These calculated values have been blurred a little, so none is exact.

The approximate HSE06 number for the binding energy (positive if they attract) (between neutral defects) of O on N's site next to P on N's site in wurtzite GaN (P63mc) is about 0.2 eV.
The approximate HSE06 prediction for the binding energy (positive if they attract) (between neutral defects) of a pair made of substitutional Be on the Ga site and substitutional Mg on the Ga site (Be_Ga–Mg_Ga) in beta-Ga₂O₃ is 0.48 eV.
Q: What is the approximate HSE06 binding energy (positive if they attract) (between neutral defects) for Hf on Al's site next to Ti on Al's site in wurtzite AlN (P63mc)? A: 1.18 eV.
The binding energy (positive if they attract) (between neutral defects) for a pair made of substitutional Cl on the O site and substitutional N on the O site (Cl_O–N_O) in ZnO, according to approximate HSE06, is 1.81 eV.
Question: For N on Se's site next to Nb on W's site in 2H-WSe2 (P63/mmc), what is the binding energy (positive if they attract) (between neutral defects) in approximate HSE06? Answer: about 0.49 eV.
Approximate HSE06 puts the binding energy (positive if they attract) (between neutral defects) for a pair made of substitutional Mg on the Hf site and substitutional W on the Hf site (Mg_Hf–W_Hf) in ordered Hf₀.₅Zr₀.₅O₂ (Pc, modeled as an ordered alloy) (remark: the host may rearrange around Mg_Hf(0)) at 5.47 eV.
